Surrogate-model predictions

Calculations on Fm3̄m cobalt(110) grown on Cmcm zirconium disilicide (010) with surrogate r2SCAN+rVV10 yield a work of separation of 4.9 J/m².